formula	symmetry	system	functional	remark	transition level above valence band (+1/0) [eV]
Bi2Ga4O9	P21/c	Bi on Ga's site	ML-r2SCAN with HSE06 band edges	further charges may be stable	1.80
BeAl<sub>2</sub>Se<sub>4</sub>	P-42m, tetragonal	bromine at the selenium position	ML-HSE06	further charges may be stable	2.84
TiSnO<sub>4</sub>	Cm, monoclinic	hydrogen interstitial defect	ML-HSE06	further charges may be stable	3.16
Mg<sub>2</sub>Ga<sub>2</sub>Se<sub>5</sub>	P-3m1, trigonal	selenium on the gallium site	ML-r2SCAN with HSE06 band edges	further charges may be stable	0.48
ScInSe3	R3c	interstitial In	ML-r2SCAN with HSE06 band edges	further charges may be stable	1.70
CePu<sub>3</sub>O<sub>8</sub>	P1, triclinic	interstitial cerium	ML-HSE06	further charges may be stable	2.51
La3Mo4O16F	P-1	interstitial Li	ML-r2SCAN with HSE06 band edges	further charges may be stable	4.17
potassium tetrahydroborate	P4<sub>2</sub>/nmc, tetragonal	barium at the potassium position	ML-HSE06	further charges may be stable	6.42
NaBiMgCl<sub>6</sub>	P-31c, trigonal	lead at the bismuth position	ML-r2SCAN+rVV10 with HSE06 band edges	further charges may be stable	1.29
CsEr<sub>2</sub>Cu<sub>5</sub>Bi<sub>2</sub>Se<sub>9</sub>	P-1, triclinic	vanadium at the copper position	ML-r2SCAN+rVV10 with HSE06 band edges	further charges may be stable; 4f levels left out	1.22
LaMgTiN<sub>3</sub>	C2/c, monoclinic	titanium on the lanthanum site	ML-DD-RSH-CAM	further charges may be stable	1.84
Lu<sub>3</sub>Sc<sub>5</sub>O<sub>12</sub>	Ia-3d, cubic	zirconium at the lutetium position	ML-r2SCAN with HSE06 band edges	further charges may be stable	4.66
BaGa<sub>2</sub>Si<sub>2</sub>O<sub>8</sub>	C2/c, monoclinic	nitrogen at the oxygen position	ML-r2SCAN with HSE06 band edges	further charges may be stable	1.42
YPO4	C2/c	P vacancy	ML-HSE06	further charges may be stable	2.38
Ag<sub>2</sub>In<sub>2</sub>Se<sub>3</sub>S	C2, monoclinic	nitrogen at the selenium position	ML-HSE06	further charges may be stable	0.01
Ag<sub>10</sub>Si<sub>4</sub>O<sub>13</sub>	P-1, triclinic	chlorine at the oxygen position	ML-DD-RSH-CAM	further charges may be stable	2.32
ScAl<sub>3</sub>N<sub>4</sub>	Cm, monoclinic	zirconium at the scandium position	ML-HSE06	further charges may be stable	4.34
Ca4GeP4	P42/nmc	O on P's site	ML-r2SCAN with HSE06 band edges	further charges may be stable	0.70
diindium triselenide	C2/m, monoclinic	tin at the indium position	ML-r2SCAN+rVV10 with HSE06 band edges	further charges may be stable	0.93
K<sub>6</sub>Na<sub>3</sub>GaSb<sub>4</sub>	P6<sub>3</sub>/mmc, hexagonal	titanium at the sodium position	ML-HSE06	further charges may be stable	1.11
YPSe<sub>3</sub>S	P-1, triclinic	chlorine at the selenium position	ML-r2SCAN+rVV10 with HSE06 band edges	further charges may be stable	1.14
Cu<sub>3</sub>VS<sub>4</sub>	P-43m, cubic	hydrogen interstitial defect	ML-DD-RSH-CAM	further charges may be stable	0.42
Zr<sub>3</sub>O<sub>3</sub>N<sub>2</sub>	Cm, monoclinic	hafnium at the zirconium position	ML-HSE06	further charges may be stable	0.42
neodymium aluminate	Pnma, orthorhombic	silicon at the aluminum position	ML-r2SCAN with HSE06 band edges	further charges may be stable; 4f levels left out	5.92
Sr<sub>5</sub>Bi<sub>2</sub>OS	P4/mmm, tetragonal	interstitial oxygen	ML-r2SCAN with HSE06 band edges	further charges may be stable	0.01
BiInO3	Pna21	N on O's site	ML-HSE06	further charges may be stable	0.74
SnGeSe<sub>4</sub>	I-4, tetragonal	hydrogen interstitial defect	ML-HSE06	further charges may be stable	1.54
BiIrSe	P213	Cl on Se's site	ML-r2SCAN with HSE06 band edges	further charges may be stable	1.15
TbBBr<sub>2</sub>O<sub>2</sub>	Ima2, orthorhombic	bromine on the oxygen site	ML-HSE06	further charges may be stable; 4f levels left out	3.36
C<sub>16</sub>H<sub>12</sub>K<sub>2</sub>O<sub>6</sub>	P2<sub>1</sub>/c, monoclinic	nitrogen at the oxygen position	ML-r2SCAN+rVV10 with HSE06 band edges	further charges may be stable	0.38
CaZnTe<sub>2</sub>	R3m, rhombohedral	zinc on the tellurium site	ML-HSE06	further charges may be stable	1.11
MgHg<sub>3</sub>Se<sub>4</sub>	P-43m, cubic	aluminum at the magnesium position	ML-HSE06	further charges may be stable	0.77